| Crystal | Method | Spacing [Å] |
|---|---|---|
| Pt(001) on Ti2N(110) (anti-rutile structure) | ML-r²SCAN+rVV10 | 1.51 |